Neural-network predictions for known or invented materials:

1. BaNbMo14 (Cmmm): ML-r²SCAN plasma frequency 4.7 eV